Calculated results with some random noise added

According to approximate HSE06, Ni_i in Si-I (remark: at or just beyond a band edge in HSE06) has a (0/+) thermodynamic transition level above the valence band edge of 0.03 eV. At the approximate HSE06 level, As_N–B_Ga in hexagonal GaN shows a (+/2+) thermodynamic transition level above the valence band edge of 0.31 eV. According to approximate HSE06, F migration by the interstitial mechanism in BeO (P63mc) (wurtzite, charge +1) (remark: At the highest saddle the closed shell isn't the lowest electronic state) has a three-dimensional migration energy of 3.1 eV. At the approximate HSE06 level, C_O–Si_Hf in ferroelectric orthorhombic HfO2 (remark: some electrons of C_O–Si_Hf(-4) may be the host's own) shows a (4-/2-) thermodynamic transition level below the conduction band edge of 0.53 eV. According to approximate HSE06, Mg_Al in θ-Al2O3 has a (-/0) thermodynamic transition level above the valence band edge of 0.49 eV. According to approximate HSE06, P_Si–P_Si in beta-Si3N4 (remark: P_Si–P_Si(-6) may not be converged; some electrons of P_Si–P_Si(-6) may be the host's own; some electrons of P_Si(-3) may be the host's own) has an Eb (positive means attraction) for EF at the CBM of -1.94 eV. According to approximate HSE06, La on Zr's site next to Mg on Zr's site in monoclinic ZrO2 (P21/c) has an Eb (positive means attraction) for La_Zr⁻ + Mg_Zr²⁻ ⇌ (La_Zr–Mg_Zr)³⁻ of -0.39 eV. According to approximate r2SCAN, Ni migration by the interstitial mechanism in InP (F-43m) (zinc-blende, charge 0) has a three-dimensional migration energy of 0.87 eV. According to approximate HSE06, O on C's site next to interstitial H in 4H-SiC (P63mc) has an Eb (positive means attraction) for O_C⁰ + H_i⁻ ⇌ (O_C–H_i)⁻ of 0.67 eV. At the approximate HSE06 level, Be on Al's site next to Si on Al's site in wurtzite AlN (P63mc) shows an Eb (positive means attraction) for EF at the VBM of -0.01 eV. At the approximate HSE06 level, P on Se's site next to P on Se's site in 2H-WSe2 (P63/mmc) (remark: P_Se–P_Se(0) has its parts in two layers; P_Se–P_Se(-1) has its parts in two layers) shows a (-/0) thermodynamic transition level above the valence band edge of -0.03 eV. According to approximate HSE06, As_C–Sn_C in C (Fd-3m) (remark: As_C–Sn_C(+1) may not be converged; As_C–Sn_C(0) may not be converged) has a (0/+) thermodynamic transition level above the valence band edge of 4.76 eV. According to approximate HSE06, Si_Hf–W_Hf in ordered Hf0.5Zr0.5O2 (Pc) (ordered alloy) has an Eb (positive means attraction) for Si_Hf⁰ + W_Hf⁰ ⇌ (Si_Hf–W_Hf)⁰ of 0.2 eV. At the approximate HSE06 level, In_Sn–Zn_Sn in cassiterite (SnO2) shows an Eb (positive means attraction) for In_Sn⁻ + Zn_Sn⁻ ⇌ (In_Sn–Zn_Sn)²⁻ of -0.12 eV. At the approximate HSE06 level, interstitial Ag (Ag_i) diffusion in orthorhombic YF3 (Pnma) (singly positive) shows an Em along [0 1 0] of 0.83 eV. At the approximate HSE06 level, interstitial Sn (Sn_i) diffusion in zircon-type HfSiO4 (I4_1/amd) (net charge +4) shows an Em along [0 0 1] of 1.26 eV. According to approximate HSE06, Hf_In–V_In in bixbyite In2O3 (Ia-3) has an Eb (positive means attraction) for EF at the CBM of 1.48 eV. At the approximate r2SCAN level, Pd migration by the vacancy mechanism in W (Im-3m) (bcc, on W's site, paired with a vacancy of W) shows a three-dimensional migration energy of 1.87 eV. At the approximate HSE06 level, F_O–N_O in rutile GeO2 shows an Eb (positive means attraction) for neutral pair from neutral constituents of 1.96 eV. According to approximate HSE06, O_As–O_As in cubic GaAs (remark: the host may rearrange around O_As–O_As(0); the host may rearrange around O_As(-1)) has an Eb (positive means attraction) for O_As⁻ + O_As⁺ ⇌ (O_As–O_As)⁰ of 1.86 eV. At the approximate HSE06 level, interstitial Al (Al_i) diffusion in zinc-blende ZnTe (F-43m) (triply positive) (remark: In r2SCAN a form with the displaced host atom further from the guest, or the host further rearranged, lies up to 0.5 eV below the lowest compact form) shows a three-dimensional migration energy of 0.98 eV. According to approximate HSE06, As_Si–Sb_Si in zinc-blende Si0.5Ge0.5 (F-43m) (ordered alloy) has an Eb (positive means attraction) for As_Si⁺ + Sb_Si⁺ + e⁻ ⇌ (As_Si–Sb_Si)⁺ of -0.06 eV. At the approximate HSE06 level, Si_Ga–Zr_Ga in monoclinic Ga2O3 shows an Eb (positive means attraction) for neutral pair from neutral constituents of -0.06 eV. According to approximate HSE06, H_i in zinc-blende GaP has a (-/+) thermodynamic transition level above the valence band edge of 1.56 eV. At the approximate HSE06 level, Mn migration by the interstitial mechanism in BN (P63/mmc) (hexagonal, charge +2, unpaired electrons: 5) shows an Em in the (0 0 1) plane of 0.5 eV. At the approximate HSE06 level, interstitial Pd (Pd_i) diffusion in rock-salt MgO (Fm-3m) (net charge 0) shows a three-dimensional migration energy of 0.86 eV. According to approximate HSE06, Zr on Si's site next to interstitial Li in α-quartz SiO2 (P3221) has an Eb (positive means attraction) for Zr_Si⁰ + Li_i⁰ ⇌ (Zr_Si–Li_i)⁰ of 1.57 eV. At the approximate HSE06 level, N_O–N_O in wurtzite ZnO (P6_3mc) shows a (2-/-) thermodynamic transition level above the valence band edge of 1.84 eV. At the approximate r2SCAN level, interstitial Mg (Mg_i) diffusion in bixbyite Sc2O3 (Ia-3) (doubly positive) (remark: 1 of the search's elastic bands or relaxations gave no result, which could hide a lower path) shows a three-dimensional migration energy of 2.16 eV. According to approximate HSE06, interstitial Au (Au_i) diffusion in zinc-blende BAs (F-43m) (singly negative) has an Em in the (1 1 -1) plane of 1.88 eV. According to approximate HSE06, V_Ge–Li_i in diamond-cubic Ge (Fd-3m) (remark: the atom fills the vacancy) has a (3-/2-) thermodynamic transition level below the conduction band edge of -0.11 eV. According to approximate HSE06, O vacancy in hexagonal La2O3 (P-3m1) has a (0/+) thermodynamic transition level below the conduction band edge of 1.31 eV.